compound & theory & remark & reversible work per unit area to separate the interface into two free surfaces [J/m^2] \\
\hline
Cu3Au(111) on TiO2(110) (brookite structure) & ML-r2SCAN+rVV10 & this method failed a lab check & 0.78 \\
CoAl(110)/YOF(0001) interface & ML-r2SCAN+rVV10 & this method failed a lab check & 0.40 \\
Os(0001)/WO$_2$(100) interface & ML-r2SCAN+rVV10 & this method failed a lab check & 2.35 \\
Ir(001)/Ta$_2$O$_5$(111) interface & ML-r2SCAN+rVV10 & this method failed a lab check & 1.41 \\
Ni(001)/C54-type TiSi$_2$(001) interface & ML-r2SCAN+rVV10 & this method failed a lab check & 4.73 \\
Fe(110)/AlN(10$\bar{1}$0) interface & ML-r2SCAN+rVV10 & this method failed a lab check & 2.79 \\
CuAu(101)/PbF$_2$(110) interface & ML-r2SCAN+rVV10 & this method failed a lab check & 0.52 \\
Pt(111)/Ti$_5$Si$_3$(10$\bar{1}$0) interface & ML-r2SCAN+rVV10 & this method failed a lab check & 5.29 \\
Ag(111)/SrF$_2$(111) interface & ML-r2SCAN+rVV10 & this method failed a lab check & 0.42 \\
Rh(001)/TiSi-ended Ti$_5$Si$_3$(0001) interface & ML-r2SCAN+rVV10 & this method failed a lab check & 5.47 \\
Bi(0001) on NaCl(001) (rock salt structure) & ML-r2SCAN+rVV10 & this method failed a lab check & 0.21 \\
Al3Sc(111) on BaO-ended BaSnO3(001) (cubic perovskite structure) & ML-r2SCAN+rVV10 & this method failed a lab check & 0.84 \\